formula & space group & system & method & remark & result \\
\hline
monolayer WSSe (S side down) on NiSi2(111) & - & - & ML-r²SCAN+rVV10 & - & ideal work of separation (unrelaxed) 0.35 J m-2 \\
rhombohedral InSe & No. 160 & point defect Pd$_\text{Se}$ & ML-HSE06 & further charges may be stable & (+1/0) defect level above the top of the valence band 0.11 eV \\
trigonal CaCu$_{2}$AgAs$_{2}$ & No. 164 & - & ML-r²SCAN & - & compression modulus 80 GPa \\
trigonal AlGaTe$_{5}$As$_{2}$ & No. 164 & - & ML-r²SCAN & - & plasma frequency ω$_{p}$ 1.19 eV \\
CoAl(110)/CaO(001) (rock salt type) stack & - & - & ML-r²SCAN+rVV10 with HSE06 band edges & - & electron Schottky barrier 2.87 eV \\
orthorhombic Re$_{2}$O$_{4}$F$_{5}$ & No. 36 & - & ML-HSE06 & - & predicted bandgap energy 1.99 eV \\
orthorhombic Cs$_{2}$Cd$_{3}$Te$_{3}$PtS$_{2}$ & No. 72 & - & ML-r²SCAN+rVV10 and HSE06 & - & high-frequency dielectric constant 5.73 \\
Be2TeS & I-42d & Li on Be's site, in the growth that favours it most & ML-r²SCAN with HSE06 band edges & further charges may be stable & defect formation energy at mid-gap 0.45 eV \\
monoclinic SbTe$_{2}$Se$_{6}$(0 1 0) & No. 12 & - & ML-r²SCAN+rVV10 & - & WF 5.32 eV \\
tetragonal HfTaWB$_{2}$ & No. 127 & - & ML-r²SCAN & - & room-temperature resistivity 9.7 μΩ cm \\
1L-WSSe (Se side down) supported on HfSiS & - & - & ML-r²SCAN+rVV10 & - & ideal work of separation (unrelaxed) 0.30 J m-2 \\
triclinic Pb$_{7}$SnTe$_{8}$ & No. 2 & - & ML-HSE06 & - & predicted bandgap energy 0.97 eV \\